- EuAl3(GaO3)4 (space group C2, #5): ML-r²SCAN elastic constant C66 91.2 GPa
- BiMgTaO5 (space group P21/c): ML-r²SCAN F_vib including zero-point energy at 200 K 51.6 meV atom⁻¹
- RbPaSiO5 (space group C2/c): ML-r²SCAN estimated minimum direct energy gap 3.45 eV
- Cs3Ba3SrTiW6O26 (space group P-3, #147): ML-r2SCAN+U Young's modulus E 51 GPa
- BeCrTeO6 (space group C2, #5): ML-r²SCAN elastic constant C11 346 GPa
- SrCuCoF6 (space group C2, #5): ML-r2SCAN+U shifted to the HSE06 gap Abbe number 56.9
- BaSrSiS2O2 (space group P422, #89): ML-HSE estimated band gap including spin-orbit coupling 4.63 eV
- LaAu3Zn3 (space group Pmmn, #59): ML-r²SCAN σ_abs/V for a small spherical nanoparticle in water at λ = 400–700 nm 21.8 μm²/μm³
- V(110)/La-terminated La2SiO5(010): ML-r2SCAN+rVV10 (remark: this method failed a lab check) contact angle (CA) 115 deg
- PdAl2Ga (space group P4/mmm): ML-r²SCAN shear wave velocity 2.24 km s⁻¹
- La16Mg12Sc3V (space group R-3m, #166): ML-r²SCAN solar absorptance of an opaque sample 34.8 %
- CaMg11In (space group C2/m, #12): ML-r²SCAN spectral extent of optical hyperbolicity 0.000 eV
- Ho3TaO4S3 (space group Pna2_1, #33): ML-r²SCAN c-axis hole effective mass 2.00 m₀
- TiRe3Ru2B9 (space group P-62m, #189): ML-r²SCAN (remark: probably metallic, and in good metals electrons carry most of the heat) minimum lattice thermal conductivity κ_min 2.10 W m-1 K-1
- Bi3InSn2Se8 (space group C2/m), interstitial H: ML-r2SCAN+rVV10 with HSE06 band edges (remark: further charges may be stable) (0/+1) level's depth below the conduction band minimum 0.00 eV
- Rb3La2Zn4P5N14 (space group I-42d): ML-r2SCAN with spin–orbit coupling valence-band spin-splitting coefficient α 0.0680 eV Å